Machine-learning estimates, not calculations

trigonal silver subfluoride (10-10)/hexagonal nickel arsenide (10-11) interface by surrogate r²SCAN+rVV10 -> work of separation 1.66 J m⁻²
tetragonal Gd2BiO2(101)/trigonal lanthanum oxide (0001) interface by surrogate r²SCAN+rVV10 (remark: this method failed a lab check: work of separation) -> work of separation 1 J m⁻²
cubic indium monotelluride (100)/hexagonal LaGa2(0001) interface by surrogate r²SCAN+rVV10 -> work of separation 1.99 J m⁻²
cubic PdCu3(100)/cubic lanthanum stannate (100) interface by surrogate r²SCAN+rVV10 (remark: this method failed a lab check: work of separation) -> work of separation 1.54 J m⁻²
tantalum hemicarbide (01−11) with a Pt3Sn(111) overlayer by surrogate r²SCAN+rVV10 (remark: this method has passed no lab check, and failed one on pairs that react) -> work of separation 3.73 J m⁻²
cubic palladium(100)/tetragonal iridium oxide (101) interface by surrogate r²SCAN+rVV10 -> work of separation 2.56 J m⁻²
TaN-terminated ditantalum nitride (11−21) with a zinc(0001) overlayer by surrogate r²SCAN+rVV10 (remark: this method has passed no lab check, and failed one on pairs that react) -> work of separation 2.56 J m⁻²
monoclinic alumina(100)/cubic YNiBi(100) interface by surrogate r²SCAN+rVV10 -> work of separation 0.69 J m⁻²
Fd-3m NdPt2(100) on P63/mcm Ti5Si3(10-10) by surrogate r²SCAN+rVV10 -> work of separation 3.85 J m⁻²
tetragonal titanium diantimonide (101)/cubic lithium antimonide (110) interface by surrogate r²SCAN+rVV10 (remark: this method failed a lab check: work of separation) -> work of separation 1.06 J m⁻²
cubic gold(110)/tetragonal V8N(100) interface by surrogate r²SCAN+rVV10 -> work of separation 3.9 J m⁻²
tungsten(100) [Im-3m]/trigonal calcium magnesium nitride (0001) interface by surrogate r²SCAN+rVV10 (remark: this method failed a lab check: work of separation) -> work of separation 2.28 J m⁻²
P6/mmm HfB2(10-11) on C2/m BaBiO3(111) by surrogate r²SCAN+rVV10 (remark: this method failed a lab check: work of separation) -> work of separation 3.28 J m⁻²
hexagonal niobium diselenide (0001)/hexagonal Ta3AlC2(0001) interface by surrogate r²SCAN+rVV10 -> work of separation 2.37 J m⁻²
niobium carbide (110) with a nickel(001) overlayer by surrogate r²SCAN+rVV10 (remark: this method has passed no lab check, and failed one on pairs that react) -> work of separation 4.49 J m⁻²
cubic lead selenide (110)/tetragonal Ba3In2O6(001) interface by surrogate r²SCAN+rVV10 -> work of separation 0.53 J m⁻²
hexagonal ruthenium(10-10)/cubic silver bromide (100) interface by surrogate r²SCAN+rVV10 (remark: this method failed a lab check: work of separation) -> work of separation 1.83 J m⁻²
cubic HfMo2(110)/monoclinic Pd5B2(100) interface by surrogate r²SCAN+rVV10 -> work of separation 4.23 J m⁻²
orthorhombic zirconium monogermanide (110)/cubic lead titanate (100) interface by surrogate r²SCAN+rVV10 (remark: this method failed a lab check: work of separation) -> work of separation 1.61 J m⁻²
tetragonal molybdenum dioxide (100)/hexagonal BaAgSb(0001) interface by surrogate r²SCAN+rVV10 (remark: this method failed a lab check: work of separation) -> work of separation 0.9 J m⁻²
nickel disilicide (111) with an iridium(001) overlayer by surrogate r²SCAN+rVV10 (remark: this method has passed no lab check, and failed one on pairs that react) -> work of separation 4.66 J m⁻²
P6/mmm TaB2(0001) on Pm-3m PdCu3(100) by surrogate r²SCAN+rVV10 -> work of separation 4.65 J m⁻²
P63/mmc Nb2AlC(0001) on Pm-3m BaMoO3(110) by surrogate r²SCAN+rVV10 -> work of separation 2.77 J m⁻²
Pm-3m CoAl(110) on P21/m HfTe3(001) by surrogate r²SCAN+rVV10 -> work of separation 1.77 J m⁻²
cubic HfIr3(100)/tetragonal Sr3Ti2O7(001) interface by surrogate r²SCAN+rVV10 (remark: this method failed a lab check: work of separation) -> work of separation 2.46 J m⁻²
tetragonal K2HgO2(110)/cubic cesium tellurium chloride (110) interface by surrogate r²SCAN+rVV10 -> work of separation 0.21 J m⁻²
Fd-3m LuRh2(100) on Fm-3m TbAs(100) by surrogate r²SCAN+rVV10 -> work of separation 2.37 J m⁻²
hexagonal ruthenium(0001)/cubic MgAg(111) interface by surrogate r²SCAN+rVV10 -> work of separation 2.95 J m⁻²
diamond-structured carbon(001) with a thallium(0001) overlayer by surrogate r²SCAN+rVV10 (remark: this method failed its lab check) -> work of separation 1.15 J m⁻²
P63/mmc Ti(0001) on Fm-3m NdSe(100) by surrogate r²SCAN+rVV10 -> work of separation 2.11 J m⁻²
Ta-terminated tungsten carbide-structured tantalum nitride (10−11) with a strontium(001) overlayer by surrogate r²SCAN+rVV10 (remark: this method has passed no lab check, and failed one on pairs that react) -> work of separation 1.83 J m⁻²
P63/mmc BaAgP(0001) on R-3m Tl2O(0001) by surrogate r²SCAN+rVV10 -> work of separation 0.49 J m⁻²